formula; functional; remark; result
Hg0.125Zn0.875Se0.625Te0.375/InAsP (75% P), coherently strained to (110)-oriented Ge; ML-HSE06 + spin-orbit coupling; this method failed a lab check; ΔEv (Hg0.125Zn0.875Se0.625Te0.375 relative to InAs0.25P0.75) -0.06 eV
HgMgTe (56.25% Hg)/Hg0.375Cd0.625Se0.5625Te0.4375, coherently strained to (001)-oriented CdTe; ML-HSE06 + spin-orbit coupling; this method failed a lab check; ΔEv (Hg0.5625Mg0.4375Te relative to Hg0.375Cd0.625Se0.5625Te0.4375) -0.01 eV